Surrogate-model predictions

Calculations on Cmcm ZrSi(010) on Pm-3m Cu3Au(111) with estimated r2SCAN+rVV10 yield a work of interfacial separation of 2.8 J/m2. With estimated r2SCAN+rVV10, we obtain for La(001) on a SiC(101̄0) (4H type) substrate (remark: this method failed its lab check) a work of separation (WoS) of 3.2 J/m2. With estimated r2SCAN+rVV10, we obtain for cubic FeCo(110) on a post-perovskite CaPtO₃(010) substrate (remark: this method failed a lab check: work of separation) a work of interfacial separation of 2.9 J/m2. Calculations on cubic Laves phase YRh₂(111) on a cubic HfPdSn(100) substrate with estimated r2SCAN+rVV10 (remark: this method failed a lab check: work of separation) yield a work of interfacial separation of 3.2 J/m2. Calculations on Fm-3m Pt(111) on I4/mmm NbGa3(101) with estimated r2SCAN+rVV10 yield a work of interfacial separation of 4.2 J/m2. With estimated r2SCAN+rVV10, we obtain for Pbcn FeAl3Si2(110) on P4/mmm TiAl(110) a work of interfacial separation of 3.1 J/m2. Calculations on hexagonal close-packed Os(0001) on a B1 LaBi(100) substrate with estimated r2SCAN+rVV10 yield a work of interfacial separation of 2.5 J/m2. Calculations on body-centered cubic Ra(110) on a CaF2-type NiSi₂(111) substrate with estimated r2SCAN+rVV10 yield a work of interfacial separation of 1.6 J/m2. With estimated r2SCAN+rVV10, we obtain for CuAu-type NbIr(101) on a cubic RhSi(111) substrate a work of interfacial separation of 4.2 J/m2. With estimated r2SCAN+rVV10, we obtain for cubic ScPt(110) on a cubic Mg₂Sn(111) substrate (remark: this method failed a lab check: work of separation) a work of interfacial separation of 1.4 J/m2. Calculations on orthorhombic MoGe₂(100) on a pyrite-type PdAs₂(100) substrate with estimated r2SCAN+rVV10 yield a work of interfacial separation of 2.1 J/m2. With estimated r2SCAN+rVV10, we obtain for Be(0001) on Ti-ended Ti3SiC2(0001) (312 MAX structure) (remark: this method has passed no lab check, and failed one on pairs that react) a work of separation (WoS) of 4.3 J/m2. Calculations on P63/mcm Ti5Si3(10-10) on R-3m KNdS2(10-14) with estimated r2SCAN+rVV10 (remark: this method failed a lab check: work of separation) yield a work of interfacial separation of 1.6 J/m2. With estimated r2SCAN+rVV10, we obtain for cubic PbSe(100) on a trigonal Ge₂Sb₂Te₅(0001) substrate a work of interfacial separation of 0.3 J/m2. With estimated r2SCAN+rVV10, we obtain for hexagonal Be(101̄1) on a tetragonal Mo₂B(211) substrate a work of interfacial separation of 4.4 J/m2. Calculations on B1 NaH(100) on a tetragonal MgF₂(100) substrate with estimated r2SCAN+rVV10 yield a work of interfacial separation of 0.3 J/m2.